Neither calculated nor measured, every value below is a machine-learned model's estimate of what the named method would find. Some random noise has been added.

Checked the estimated HSE06 complex binding energy (sum of the two neutral formation energies minus that of the neutral pair) for the Zn adatom trapped at the V_Te defect in monolayer MoTe2 and got 2.7 eV.
We report the estimated r2SCAN segregation energy (negative when the best interface site is more stable than a site inside the semiconductor) for the Mo_i defect placed at the LaRh2-on-SiGe(001) interface (remark: an idealized interface) as -1.9 eV.
Result for Mg on a host lattice site with a substitutional Re atom as its nearest neighbour in germanium, estimated HSE06 level, association energy (energy released on pairing, with all species neutral): 1.3 eV.
For the binding energy for Ca occupying one Si site next to the Zr_i defect in Si (remark: all defects neutral), the estimated HSE06 value is about 2.5 eV.
Estimated r2SCAN+rVV10 predicts the separation energy per unit area (after relaxation, impurity kept on the side that minimizes the energy) for Rh(001) on SnO2(110) (rutile structure) with Ti at 1/4 monolayer coverage trapped beneath the film (remark: this method failed a lab check: a work of adhesion's change between two substrates) to be about 2.20 J/m2.
When the Mo(110)/V-ended V3Si(001) (A15 structure) junction incorporating 8.0 F atoms per square nanometre (remark: this method has passed no lab check, and failed one on pairs that react) is treated with estimated r2SCAN+rVV10, the impurity-modified work of separation is 1.5 J/m2.
Property: segregation energy (negative when the best interface site is more stable than a site inside the semiconductor); system: the V2B3 (relaxed from COD 1510956)/Si(001) interface with interstitial B (remark: an idealized interface); estimated r2SCAN value: -3.66 eV.
Property: segregation energy (negative when the best interface site is more stable than a site inside the semiconductor); system: substitutional Be on the Si site at an interface site in the Mo3Ge/Si(111) stack (remark: an idealized interface); estimated r2SCAN value: about -2.18 eV.
